# Predictions of a model fitted to DFT for known or invented materials (not first-principles results)

Formula	Space group	System	Method	Work function φ [eV]
hexagonal strontium rhodium tin arsenide (SrRh6Sn3As)	#187	(11-22) slab	ML-r²SCAN	4.05
cubic intermetallic W3AuZn (210)	#198	-	ML-r²SCAN	4.56
cubic intermetallic Al3W (210)	#223	-	ML-r²SCAN	4.34
hexagonal intermetallic AlRh3 (10-10)	#194	-	ML-r²SCAN	4.80
monoclinic yttrium zirconium silicide (YZr15Si16)	#8	(120) slab	ML-r²SCAN	3.93
orthorhombic intermetallic Y2Os (210)	#62	-	ML-r²SCAN	3.25
orthorhombic intermetallic ScTi3Ga4 (100)	#51	-	ML-r²SCAN	4.12
tetragonal intermetallic W2MoAl (001)	#129	-	ML-r²SCAN	3.56